Ca2N homobilayer
functional: ML-r²SCAN+rVV10
remark: this method failed a lab check
work of separation W_sep: 0.504 J m-2

PtOBr homobilayer
functional: ML-r²SCAN+rVV10
remark: this method failed a lab check
work of separation W_sep: 0.297 J m-2

MgCl2 homobilayer
functional: ML-r²SCAN+rVV10
remark: this method failed a lab check
work of separation W_sep: 0.168 J m-2

TiBr2 homobilayer
functional: ML-r²SCAN+rVV10
remark: this method failed a lab check
work of separation W_sep: 0.201 J m-2

BiBr3 homobilayer
functional: ML-r²SCAN+rVV10
remark: this method failed a lab check
work of separation W_sep: 0.179 J m-2

MgGa2Te4 homobilayer
functional: ML-r²SCAN+rVV10
remark: this method failed a lab check
work of separation W_sep: 0.243 J m-2

RhSe homobilayer
functional: ML-r²SCAN+rVV10
remark: this method failed a lab check
work of separation W_sep: 0.541 J m-2

bilayer HgS
functional: ML-r²SCAN+rVV10
remark: this method failed a lab check
work of separation W_sep: 0.405 J m-2

bilayer TaNiTe5
functional: ML-r²SCAN+rVV10
remark: this method failed a lab check
work of separation W_sep: 0.347 J m-2

TaOsSe4 homobilayer
functional: ML-r²SCAN+rVV10
remark: this method failed a lab check
work of separation W_sep: 0.356 J m-2

TiNbTe4 homobilayer
functional: ML-r²SCAN+rVV10
remark: this method failed a lab check
work of separation W_sep: 0.371 J m-2

bilayer V2Te
functional: ML-r²SCAN+rVV10
remark: this method failed a lab check
work of separation W_sep: 0.424 J m-2